These notes report only estimates from a machine-learned model of what the named methods would give, not calculations or measurements. Some random noise has been added.

The ML-predicted r2SCAN number for the segregation energy (final minus initial energy as the dopant leaves the semiconductor interior for the best interface site) of a single Co interstitial at an interface site in the amorphous Si0.7Ge0.3O2/Si(001) stack (remark: an idealized interface; a learned potential made the glass) is -0.86 eV.
The predicted association energy (energy released on pairing, with all species neutral) for Sc2O3 with a single Si atom replacing Sc sitting right next to a single Co atom replacing Sc, using ML-predicted HSE06, is 0.7 eV.
The ML-predicted r2SCAN functional places the interface segregation energy for substitutional Sn at the plane of contact between TiSi and Ge(111) (remark: an idealized interface) at 0.1 eV.
Using ML-predicted HSE06, we find that the defect-pair binding energy (all species neutral, positive for attraction) for the nearest-neighbour configuration of one Sn atom in place of a host Si atom and the Pt_i defect in SiGe is about 0.10 eV.
Evaluating the relaxed adhesion energy (work per area to split the interface, minimized over which surface keeps the impurity) for the TiN(001)-on-MnP-type NiGe(111) interface carrying Mn at 1/4 monolayer coverage (remark: this method has passed no lab check, and failed one on pairs that react) with ML-predicted r2SCAN+rVV10 gives 2.87 J/m².
ML-predicted r2SCAN | Pb(001) on B-ended NbB2(0001) (aluminium diboride structure) with B at a coverage of 0.38 ML trapped beneath the film (remark: not checked against measurements) | relaxed work of separation | 0.49 J/m2
Method: ML-predicted HSE06; property: neutral binding energy (referenced to the two isolated neutral defects, positive if pairing is favoured); structure: a vacant Ge site with Zr at a site normally held by Ge as its nearest neighbour in GeO2 (P42/mnm); value: about 0.5 eV.
The short answer is that the ML-predicted r2SCAN relaxed separation energy per unit area for an overlayer of Ag(001) on rutile-type SnO2(110) with O impurities at 1.3e15 cm⁻² at the buried interface (remark: not checked against measurements) is about 0.95 J/m2.
Next is the 1NN complex of the Te vacancy with the Bi_Te substitutional defect in monolayer MoTe2, where ML-predicted HSE06 puts the binding energy (drop in energy from two distant neutral defects to one neutral pair) at 0.4 eV.
The work of separation (relaxed, with the impurity staying on whichever surface gives the lower energy) for the Ir(111)/Ta2C(0001) (anti-CdI2 structure) boundary decorated with 8.6 O atoms per square nanometre (remark: this method has passed no lab check, and failed one on pairs that react), according to ML-predicted r2SCAN+rVV10, is 1.3 J/m2.
The table lists the ML-predicted HSE06 binding energy (energy released when two neutral defects form a neutral pair) for the S-on-O substitution with the Na_In substitutional defect as its nearest neighbour in In2O3 (Ia-3) as 1.9 eV.
